Pmc21 InGaN2(100) [wurtzite (11-20)] on Fm-3m LiF(100) | ML-r²SCAN+rVV10 with HSE06 band edges | valence band offset (film relative to the substrate): 4.70 eV
melt-quenched amorphous Mg17.8B16.5Si10.2O40.5N15 | ML-r²SCAN with HSE06's shift (remark: a learned potential made the glass; this method failed a lab check) | predicted Tauc gap: 5.38 eV
Ni4PdPt (#111), (001) surface plane | ML-DFT (r2SCAN) | γ_surf: 2.03 J/m2
Tm2Sc2S3O3 (#71), (001) surface plane, from the bulk band edges | ML-r²SCAN+rVV10 (remark: 4f levels left out) | ionization energy: 6.50 eV